amorphous Si76La15Al9 oxynitride with 40% N | ML-r2SCAN (remark: a learned potential made the glass) | predicted Eg including tail states: 3.26 eV
Si8Sb10Se82 glass (at.%) | ML-HSE06 (remark: a learned potential made the glass) | predicted band gap excluding tail states: 1.99 eV
amorphous Ge21Sb6Te73 | ML-HSE06 (remark: a learned potential made the glass) | predicted band gap excluding tail states: 1.21 eV
Si0.7La0.3O1.32N0.35 glass | ML-r2SCAN (remark: a learned potential made the glass) | predicted Eg including tail states: 3.52 eV
Ge41Sb25Te34 glass (at.%) | ML-r2SCAN+D3 (remark: a learned potential made the glass) | predicted band gap excluding tail states: 0.97 eV
Si14Te72S14 glass (at.%) | ML-HSE06 (remark: a learned potential made the glass) | predicted band gap excluding tail states: 1.48 eV
amorphous Y2O3/Sc2O3-doped SiO2 (8.5 mol% Y2O3 and 5.1 mol% Sc2O3) | ML-r2SCAN (remark: a learned potential made the glass) | predicted Eg including tail states: 4.67 eV
amorphous Al69Mn28Ti3 oxide | ML-r2SCAN (remark: a learned potential made the glass) | predicted Eg including tail states: 2.65 eV
amorphous As31Te69 | ML-r2SCAN+D3 (remark: a learned potential made the glass) | predicted band gap excluding tail states: 0.93 eV
Sb36Te17Se22S25 glass (at.%) | ML-r2SCAN+D3 (remark: a learned potential made the glass) | predicted band gap excluding tail states: 1.35 eV
(Al2O3)0.529(SiO2)0.298(Sc2O3)0.124(SrO)0.05 glass | ML-r2SCAN (remark: a learned potential made the glass) | predicted Eg including tail states: 4.31 eV
Ge17Te7Se76 glass (at.%) | ML-HSE06 (remark: a learned potential made the glass) | predicted band gap excluding tail states: 2.20 eV
Si0.45Sr0.37Al0.18O1.36N0.12 glass | ML-r2SCAN (remark: a learned potential made the glass) | predicted Eg including tail states: 3.69 eV
Si6As13Se81 glass (at.%) | ML-r2SCAN+D3 (remark: a learned potential made the glass) | predicted band gap excluding tail states: 1.69 eV
amorphous Si41Al32Y19Mg8 oxynitride with 36% N | ML-HSE06 (remark: a learned potential made the glass) | predicted Eg including tail states: 4.29 eV
Ga27Se73 glass (at.%) | ML-HSE06 (remark: a learned potential made the glass) | predicted band gap excluding tail states: 1.93 eV
(SiO2)0.684(La2O3)0.257(Ta2O5)0.059 glass | ML-r2SCAN (remark: a learned potential made the glass) | predicted Eg including tail states: 4.39 eV
As8Sb28Te20Se44 glass (at.%) | ML-r2SCAN+D3 (remark: a learned potential made the glass) | predicted band gap excluding tail states: 1.20 eV
(SiO2)0.639(La2O3)0.306(Y2O3)0.054 glass | ML-HSE06 (remark: a learned potential made the glass) | predicted Eg including tail states: 5.69 eV
amorphous Sb8As18Te74 | ML-r2SCAN+D3 (remark: a learned potential made the glass) | predicted band gap excluding tail states: 0.88 eV
(Al2O3)0.326(SiO2)0.551(Y2O3)0.123 glass | ML-HSE06 (remark: a learned potential made the glass) | predicted Eg including tail states: 5.63 eV
amorphous Mg66La29Si5 oxide | ML-HSE06 (remark: a learned potential made the glass) | predicted Eg including tail states: 4.71 eV
amorphous Si31Ga12As6S51 | ML-r2SCAN+D3 (remark: a learned potential made the glass) | predicted band gap excluding tail states: 2.15 eV
Ga12Sb16S72 glass (at.%) | ML-r2SCAN+D3 (remark: a learned potential made the glass) | predicted band gap excluding tail states: 1.40 eV